At the ML-r2SCAN level, Co0.62B0.11P0.27 glass (remark: a learned potential made the glass; the modulus is about 15% above a fully relaxed glass's) shows an elastic modulus of 178 GPa.